Machine-learning estimates, not calculations

R-3m Sb(0001) on Pm-3m LaCd(100) by ML-r2SCAN+rVV10 → ideal work of separation (W_sep) 1.99 J m-2
orthorhombic BaAu₂P₄(001)/cubic RbCaF₃(110) interface by ML-r2SCAN+rVV10 → ideal work of separation (W_sep) 0.53 J m-2
orthorhombic Pd₂B(110)/tetragonal ZnF₂(110) interface by ML-r2SCAN+rVV10 (remark: this method failed a lab check: work of separation) → ideal work of separation (W_sep) 0.89 J m-2
Cmce Ga(100) on P3121 Se(10-10) by ML-r2SCAN+rVV10 (remark: this method failed a lab check: work of separation) → ideal work of separation (W_sep) 0.54 J m-2
CsCl-type NdHg(110)/rhombohedral GaF₃(01-12) interface by ML-r2SCAN+rVV10 (remark: this method failed a lab check: work of separation) → ideal work of separation (W_sep) 1.94 J m-2
P-4m2 AlInAs2(100) [zincblende (110)] on I-43m Li3NbO4(110) by ML-r2SCAN+rVV10 → ideal work of separation (W_sep) 0.86 J m-2
tetragonal BaHI(001)/monoclinic Y₂GeO₅(10-1) interface by ML-r2SCAN+rVV10 → ideal work of separation (W_sep) 0.44 J m-2
cubic HfC(100)/rhombohedral RbTmS₂(10-11) interface by ML-r2SCAN+rVV10 (remark: this method failed a lab check: work of separation) → ideal work of separation (W_sep) 0.53 J m-2
Ga(010)/SrO(110) interface by ML-r2SCAN+rVV10 (remark: this method failed a lab check: a work of adhesion's change between two substrates) → separation work 1.48 J m-2
Immm Na2PtO2(011) on I-4 BAsO4(100) by ML-r2SCAN+rVV10 → ideal work of separation (W_sep) 0.72 J m-2
P63mc AlN(10-10) on P63/mmc BaAgSb(10-12) by ML-r2SCAN+rVV10 → ideal work of separation (W_sep) 1.3 J m-2
fcc Al(111)/rhombohedral B₁₃C₂(0001) interface by ML-r2SCAN+rVV10 → ideal work of separation (W_sep) 2.91 J m-2
Pm-3n Nb3Te(100) on Pm-3m BaSnO3(100) by ML-r2SCAN+rVV10 (remark: this method failed a lab check: work of separation) → ideal work of separation (W_sep) 3.04 J m-2
pyrite-type CuS₂(100)/orthorhombic ScGe(010) interface by ML-r2SCAN+rVV10 → ideal work of separation (W_sep) 2.06 J m-2
Ni(001)/IrSi(011) interface by ML-r2SCAN+rVV10 (remark: this method has passed no lab check, and failed one on pairs that react) → separation work 3.76 J m-2
orthorhombic Zr₃AlN(001)/L12 CuAu₃(111) interface by ML-r2SCAN+rVV10 → ideal work of separation (W_sep) 3.21 J m-2